silicon tetraiodide (SiI<sub>4</sub>) [Pbcn, #60] / ML-r²SCAN / bulk elastic modulus 8.0 GPa
Sn<sub>3</sub>TiO<sub>8</sub> [Immm, #71], Ni interstitial defect (Ni<sub>i</sub>) / an ML model of the study of a defect (r²SCAN, against HSE06's band edges) (remark: further charges may be stable) / ΔH<sub>f</sub> of the defect at E<sub>F</sub> = E<sub>VBM</sub> + E<sub>g</sub>/2 in its most favorable growth limit 0.39 eV
PaHICl [R3m, #160] / ML-r²SCAN+D4 / bulk elastic modulus 26.6 GPa
Hg<sub>0.375</sub>Zn<sub>0.625</sub>S<sub>0.625</sub>Se<sub>0.375</sub>/In<sub>0.1875</sub>Al<sub>0.3125</sub>Ga<sub>0.5</sub>As<sub>0.8125</sub>P<sub>0.1875</sub> on In<sub>0.0625</sub>Ga<sub>0.9375</sub>As(001) / ML-HSE06+SOC (remark: this method failed a lab check) / valence band offset (Hg<sub>0.375</sub>Zn<sub>0.625</sub>S<sub>0.625</sub>Se<sub>0.375</sub> relative to In<sub>0.1875</sub>Al<sub>0.3125</sub>Ga<sub>0.5</sub>As<sub>0.8125</sub>P<sub>0.1875</sub>) -0.63 eV
HfMgN<sub>2</sub> [I4<sub>1</sub>/amd, #141], C-on-N substitution (C<sub>N</sub>), in the growth that favours it most / ML-r²SCAN with HSE06 band edges (remark: further charges may be stable) / defect formation energy at mid-gap 1.80 eV
Cs2Rb3KCl6 [C2/m] / ML-r²SCAN+rVV10 / effective mass of a hole (m*<sub>h</sub>) 5.4 m_e
largely disordered PbZn on a-HfO<sub>2</sub> / ML-r²SCAN (remark: a learned potential made the glass) / rigid work of separation 0.49 J/m2
Cu<sub>4</sub>Pt<sub>5</sub> (11-3) surface [P2<sub>1</sub>/m, #11] / ML-r²SCAN / surface energy γ 1.66 J/m2
AlMg3N4 [Pm-3m], Al and Mg on each other's sites, charge: 0 / ML-r²SCAN / ΔE for site exchange of a nearby atom pair -0.27 eV
SmSbO4 [P21/c] / ML-HSE06, on the structure from r²SCAN / electronic dielectric constant 3.82
Cr7Pt9 [R-3] / ML-r²SCAN (remark: without LO-TO splitting) / top zone-centre optical mode 240 cm^-1
AgZn<sub>2</sub>NdRa<sub>8</sub>Ge<sub>2</sub>Te<sub>8</sub> [P2<sub>1</sub>/c, #14] / an ML model of an optimally tuned hybrid with spin-orbit coupling (remark: 4f levels left out) / estimated band-gap energy 1.11 eV
amorphous Hf<sub>0.51</sub>Y<sub>0.3</sub>Zr<sub>0.19</sub>O<sub>1.85</sub> / ML-r²SCAN+rVV10 (remark: a learned potential made the glass) / E-modulus 136 GPa
crystalline Co<sub>3</sub>Pb on a-HfSiO<sub>4</sub> / ML-r²SCAN (remark: a learned potential made the glass; this method failed a lab check) / WF_eff 4.51 eV
magnesium tetraphosphide (MgP<sub>4</sub>) [P4<sub>1</sub>2<sub>1</sub>2, #92], C-on-P substitution (C<sub>P</sub>) / ML-DD-RSH-CAM (remark: further charges may be stable) / ε(0/-1) − E<sub>v</sub> 0.63 eV
In<sub>2</sub>Sc<sub>3</sub>N<sub>5</sub> [Pnma, #62] / ML-DD-r²SCANH with spin-orbit coupling / estimated band-gap energy 1.79 eV
1L-phosphorene/NiTe<sub>2</sub> / ML-r²SCAN+rVV10 with HSE06 band edges (remark: this method failed a lab check) / Schottky barrier height for electrons 0.72 eV
Hf<sub>4</sub>ZnEu [Cmcm, #63] / ML-r²SCAN / intraband plasma frequency 2.32 eV
SrBa<sub>3</sub>Ge<sub>2</sub> [Ibam, #72] / ML-HSE / estimated band-gap energy 0.22 eV
amorphous Al<sub>0.16</sub>Ge<sub>0.41</sub>Se<sub>0.43</sub> / ML-r²SCAN with HSE06's shift (remark: a learned potential made the glass; this method failed a lab check) / estimated Tauc gap 1.03 eV
Pt<sub>7</sub>Al<sub>8</sub>SbO<sub>16</sub> (010) surface [C2/m, #12] / ML-r²SCAN / workfunction 4.83 eV
Ag<sub>4</sub>SrSbAs<sub>2</sub> (110) surface [P4/mmm, #123] / ML-r²SCAN / workfunction 4.19 eV
BaAgSb(10-12) grown on CuAlS<sub>2</sub>(101), fit 2 / ML-r²SCAN+rVV10 with HSE06 band edges / valence band offset (BaAgSb relative to CuAlS<sub>2</sub>) 1.77 eV
Bi<sub>2</sub>SnSr<sub>4</sub>Te<sub>4</sub> [C2/m, #12] / ML-r²SCAN+rVV10 / ΔE<sub>f</sub> -1.33 eV/atom